# ML estimates for real and hypothetical materials

At the ML-r2SCAN meta-GGA level, TiIr₂ in Fd3̄m (remark: without LO-TO splitting) shows a top optical phonon of 278 cm-1.

At the ML-r2SCAN meta-GGA level, Ti₈In₇Co₉W₂ in Im3̄m (remark: without LO-TO splitting) shows a top optical phonon of 294 cm-1.

According to ML-r2SCAN meta-GGA, Na₅Np₃O₁₂ in P6̄2m (remark: without LO-TO splitting) has a top optical phonon of 765 cm-1.

According to ML-HSE06 hybrid DFT, CrO(PO₄) in Pnma (remark: without LO-TO splitting) has a top optical phonon of 1234 cm-1.

At the ML-r²SCANh level, SrLa₂(TeO₃)₄ in P1̄ (remark: without LO-TO splitting) shows a top optical phonon of 804 cm-1.

At the ML-HSE06 hybrid DFT level, BaCaZr₂O₆ in I4mm (remark: without LO-TO splitting) shows a top optical phonon of 800 cm-1.

At the ML-PBE0 level, HfPoO₄ in Pmc2₁ (remark: without LO-TO splitting) shows a top optical phonon of 740 cm-1.

At the ML-r2SCAN meta-GGA level, ScZr₃C₂S₂ in P3m1 (remark: without LO-TO splitting) shows a top optical phonon of 574 cm-1.

At the ML-r2SCAN meta-GGA level, strontium orthovanadate in R3̄ (remark: without LO-TO splitting) shows a top optical phonon of 904 cm-1.

At the ML-r²SCAN0 level, Ba₂Ge₃O₈ in C2/m (remark: without LO-TO splitting) shows a top optical phonon of 741 cm-1.

At the ML-r²SCAN+U level, SrScCr₃SnP₂O₁₄ in P2₁ (remark: without LO-TO splitting) shows a top optical phonon of 1073 cm-1.

According to ML-r2SCAN meta-GGA, MgAl₂C₂ in P3̄m1 (remark: without LO-TO splitting) has a top optical phonon of 669 cm-1.

According to ML-r2SCAN meta-GGA, Ga₂Sn₂S₅ in I4mm (remark: without LO-TO splitting) has a top optical phonon of 369 cm-1.

At the ML-r2SCAN meta-GGA level, CaLaON in Pca2₁ (remark: without LO-TO splitting) shows a top optical phonon of 511 cm-1.

According to ML-PBE0, Lu₆GeO₁₁ in Cmc2₁ (remark: without LO-TO splitting) has a top optical phonon of 771 cm-1.

According to ML-r²SCAN+U, La₈Ti₅ReO₂₄ in R3̄ (remark: without LO-TO splitting) has a top optical phonon of 773 cm-1.

According to ML-r2SCAN meta-GGA, RuW₇S₁₆ in Amm2 (remark: without LO-TO splitting) has a top optical phonon of 443 cm-1.

According to ML-HSE06 hybrid DFT, LaFe₃O₆ in Pna2₁ (remark: without LO-TO splitting) has a top optical phonon of 738 cm-1.

According to ML-r²SCAN+rVV10, LiNb₆Cu₃Ag₂Te₁₂ in P1̄ (remark: without LO-TO splitting) has a top optical phonon of 285 cm-1.

At the ML-r²SCAN+rVV10 level, Mg₂Ag₆Sn₃HgSe₁₂ in I4̄2d (remark: without LO-TO splitting) shows a top optical phonon of 292 cm-1.

At the ML-r2SCAN meta-GGA level, Zr6FeGa2 in P-62m (remark: without LO-TO splitting) shows a top optical phonon of 218 cm-1.

At the ML-r2SCAN meta-GGA level, CaZr(PO₄)₂ in Pnma (remark: without LO-TO splitting) shows a top optical phonon of 1213 cm-1.

According to ML-r2SCAN meta-GGA, Ga2Pt2Ge in C2/c (remark: without LO-TO splitting) has a top optical phonon of 246 cm-1.

At the ML-r²SCANh level, Zr15In2W4O44 in Pbca (remark: without LO-TO splitting) shows a top optical phonon of 877 cm-1.